Estimates, from a fitted model

YSi4 is associated with an ML-estimated incompressibility of 90 GPa.
We note that MgTeO₄ (space group C2/m) has an ML-estimated band gap of 4.18 eV.
A: K2Si2Pd has an ML-estimated direct energy gap of 1.4 electronvolts.
BaNi₂Sb₂'s room-temperature ML-estimated lattice thermal conductivity κ_L is 1.93 W m⁻¹ K⁻¹.